Learned estimates of DFT results for real and hypothetical materials (not first-principles results)

When AlAs/Al0.4375Ga0.5625As on GaAs(110) is calculated with ML-HSE06+SOC (remark: this method failed a lab check), the hole barrier from AlAs into Al0.4375Ga0.5625As is -0.33 eV.